Surrogate-model predictions

cubic LuMg(100)/CsCl-type YbIn(110)
functional: ML-r2SCAN+rVV10
work of separation: 2.1 J/m²

Os(0001) on CoSi(110)
functional: ML-r2SCAN+rVV10
remark: this method has passed no lab check, and failed one on pairs that react
work of separation: 4.26 J/m²

body-centered tetragonal In(101)/tetragonal Hf3Te2(001)
functional: ML-r2SCAN+rVV10
work of separation: 0.47 J/m²

tetragonal Cu2CdSnS4(001)/cubic CuBr(100)
functional: ML-r2SCAN+rVV10
work of separation: 0.84 J/m²

tetragonal Ta2Si(101)/CsCl-type NdCd(100)
functional: ML-r2SCAN+rVV10
work of separation: 2.91 J/m²

Hf(0001) on Ti-terminated Ti2GaC(0001)
functional: ML-r2SCAN+rVV10
remark: this method has passed no lab check, and failed one on pairs that react
work of separation: 4.2 J/m²

Fd-3m SrPd2(110) on Pm-3m TbZn(110)
functional: ML-r2SCAN+rVV10
work of separation: 2.65 J/m²

fcc Cu(111)/cubic Ca(111)
functional: ML-r2SCAN+rVV10
work of separation: 2.26 J/m²

Pm-3m TmIn3(100) on Fm-3m HfO2(111)
functional: ML-r2SCAN+rVV10
remark: this method failed a lab check: work of separation
work of separation: 1.16 J/m²

P-6m2 WN(10-12) on Fm-3m Ca(111)
functional: ML-r2SCAN+rVV10
work of separation: 2.53 J/m²

P63mc ZnS(10-10) [4H polytype] on Cmc21 SrBi2Ta2O9(110)
functional: ML-r2SCAN+rVV10
work of separation: 0.85 J/m²

tetragonal Zr3Te(100)/cubic InP(100)
functional: ML-r2SCAN+rVV10
remark: this method failed a lab check: work of separation
work of separation: 3.15 J/m²

hexagonal YCu5(11-21)/D022 NbGa3(101)
functional: ML-r2SCAN+rVV10
work of separation: 2.94 J/m²

cubic LaSb(100)/fcc Pb(100)
functional: ML-r2SCAN+rVV10
work of separation: 0.83 J/m²

Fm-3m NaBr(100) on Fd-3m Ge(110)
functional: ML-r2SCAN+rVV10
work of separation: 0.21 J/m²

CsCl-type TmTl(111)/cubic LiBr(100)
functional: ML-r2SCAN+rVV10
remark: this method failed a lab check: work of separation
work of separation: 0.57 J/m²

CrB-type NiB(111)/rhombohedral NaScO2(10-14)
functional: ML-r2SCAN+rVV10
remark: this method failed a lab check: work of separation
work of separation: 0.96 J/m²

fcc Th(110)/rhombohedral RbHoSe2(10-14)
functional: ML-r2SCAN+rVV10
remark: this method failed a lab check: work of separation
work of separation: 1.02 J/m²

hexagonal Ru(10-11)/hcp Os(0001)
functional: ML-r2SCAN+rVV10
work of separation: 6.33 J/m²

hexagonal Hf(0001)/fcc Pd(111)
functional: ML-r2SCAN+rVV10
work of separation: 5.46 J/m²

tetragonal Ta2Ni(211)/bcc W(111)
functional: ML-r2SCAN+rVV10
work of separation: 5.56 J/m²

hexagonal PdTe(0001)/rhombohedral Ti5Al2C3(0001)
functional: ML-r2SCAN+rVV10
work of separation: 3.64 J/m²

P6222 NbGe2(0001) on Pm-3m TmIn3(111)
functional: ML-r2SCAN+rVV10
work of separation: 2.15 J/m²

tetragonal TiAl(101)/pyrite-type PdAs2(111)
functional: ML-r2SCAN+rVV10
work of separation: 2.87 J/m²

cubic V3Sn(110)/cubic LaH2(111)
functional: ML-r2SCAN+rVV10
work of separation: 2.37 J/m²

monoclinic Ta2O5(100)/cubic ZnAl2O4(111)
functional: ML-r2SCAN+rVV10
work of separation: 2.27 J/m²

orthorhombic NiGe(001)/monoclinic NbTe2(10-1)
functional: ML-r2SCAN+rVV10
work of separation: 0.69 J/m²

Immm LiC(101) on Pnma Ca3AsN(100)
functional: ML-r2SCAN+rVV10
work of separation: 1.14 J/m²

P-43n Ag3PO4(110) on Pnma SrHfO3(001)
functional: ML-r2SCAN+rVV10
work of separation: 1.52 J/m²

Pbcn V2C(111) on Pnma BiF3(010)
functional: ML-r2SCAN+rVV10
remark: this method failed a lab check: work of separation
work of separation: 1.78 J/m²

pyrite-type PdAs2(111)/rhombohedral RbYS2(0001)
functional: ML-r2SCAN+rVV10
remark: this method failed a lab check: work of separation
work of separation: 0.33 J/m²

cubic Co2MnGa(110)/1T-PtTe2(0001)
functional: ML-r2SCAN+rVV10
work of separation: 1.54 J/m²